Estimates only: a machine-learned model predicted what each named method would give, and no value below is a calculation or measurement. Some random noise has been added.

If estimated HSE06 is used for a nearest-neighbor Mg_{La}–Ni_{La} pair in hexagonal lanthanum oxide, the resulting pair binding energy (positive if bound) for neutral pair from neutral constituents is about 0.3 eV.
The value we adopt for the estimated HSE06 binding energy E_b (positive if bound) for neutral defects of Hf on B's site next to Sb on B's site in cubic BAs (F-43m) is 0.8 eV.
For the binding energy Eb (positive = bound) for neutral defects of the (Ru_i + Y_Sc) complex in C-type scandium(III) oxide, estimated HSE06 yields 0.8 eV.
According to estimated HSE06, the Eb (positive = bound) for neutral defects for O_As–Znᵢ in aluminium arsenide equals about 1.05 eV.
What does estimated HSE06 give for the binding energy (positive if they attract) (between neutral defects) of interstitial Cu next to interstitial W in zinc-blende ZnSe (F-43m)? about 0.5 eV.
Checked the estimated HSE06 binding energy E_b for neutral pair from neutral constituents (positive if bound) for the tellurium-cobalt pair (Te_O–Co_i) in rutile germanium oxide and got about -0.59 eV.
The estimated HSE06 functional places the pair stabilization energy (energy saved by combining two neutral defects into a neutral complex) for selenium substituting for S next to substitutional magnesium on the Mo site in 1L MoS2 at about 0.8 eV.
The binding energy (positive if they attract) (between neutral defects) for interstitial Mn next to interstitial Sc in cubic Y2O3 (Ia-3), according to estimated HSE06, is about 0.5 eV.
The estimated HSE06 functional places the pair binding energy (isolated defects minus complex) for neutral defects for the Cu_i–W_i center in h-boron nitride (#194) at about 1.67 eV.
Within estimated HSE06, the pairwise binding energy for the nearest-neighbour pair of substitutional lithium on the Mo site and an added manganese atom on top of the layer in 1L MoS2 (remark: all defects neutral) comes to 5.5 eV.
In this work, the binding energy E_b (neutral defects, > 0 is attractive) for Cr on Si's site next to interstitial Zn in α-quartz SiO2 (P3221) at the estimated HSE06 level is about 5.45 eV.
Turning to S on Se's site next to interstitial Cl in zinc-blende ZnSe (F-43m), the estimated HSE06 binding energy for neutral pair from neutral constituents (energy cost of separating the pair) amounts to 0.65 eV.
The predicted pair binding energy for neutral pair from neutral constituents (positive if bound) for an antimony–molybdenum defect pair (Sb(O)–Mo(i)) in Si2N2O (Cmc21), using estimated HSE06, is 4.29 eV.
In the estimated HSE06 description of a Ca–Sr defect pair (Ca_{Ga}–Sr_{In}) in InGaZnO₄ (P2/m, No. 10, ordered alloy phase), the pair binding energy for neutral pair from neutral constituents (positive means attraction) is about 0.16 eV.
For the binding energy Eb (neutral defects, energy cost of separating the pair) of Ca_Zr-Zr_i in ZrSiO4 (I41/amd, no. 141), estimated HSE06 yields 7.7 eV.
[estimated HSE06] The E_bind (energy released on pairing) for neutral defects for interstitial Au next to interstitial Ta in InGaZnO4 (P2/m, an ordered alloy) is 1.46 eV.
Estimated HSE06 puts the pair binding energy for neutral defects (energy cost of separating the pair) for interstitial Al next to interstitial Co in 2H-MoS2 (P63/mmc) at about 1.0 eV.
